About these data: all values are estimated by a machine-learned model of the named method and are neither calculated nor measured. Some random noise has been added.

Entry for an interstitial vanadium atom located at the Si(001)/GdSi2 boundary (remark: an idealized interface): ML-estimated r2SCAN energy of segregation (dopant at the optimal interface site minus dopant in the semiconductor) = -2.38 eV.
Estimated interface segregation energy (lowest-energy interface site minus semiconductor bulk site) for one S atom in an interstitial position in the interfacial region of NbGe2/Si(111) (remark: an idealized interface) (ML-estimated r2SCAN): -2.3 eV.
Note that the ML-estimated r2SCAN segregation energy (best interface site versus semiconductor bulk, negative values favour pile-up) for a substitutional Al atom at the buried interface of Hf-covered Si(110) (remark: an idealized interface) is -1.3 eV.
The ML-estimated r2SCAN result for the interfacial segregation energy (energy at the preferred interface site, taking the semiconductor interior as zero) of one Au atom in an interstitial position at the interface of Si(111) with an overlayer of HfRh (remark: an idealized interface) is about -1.50 eV.
The ML-estimated r2SCAN data give the segregation energy (minimum dopant energy over interface sites minus its energy within the semiconductor) for an interface between Yb and Si(110) containing an extra Ni atom between lattice sites (remark: an idealized interface) as -1.9 eV.
The predicted dopant segregation energy (best interface site relative to the semiconductor interior, negative if the interface is preferred) for Na at an interstitial site at an interface site in the amorphous HfO2/Si(001) stack (remark: an idealized interface; a learned potential made the glass), using ML-estimated r2SCAN, is about -3.65 eV.
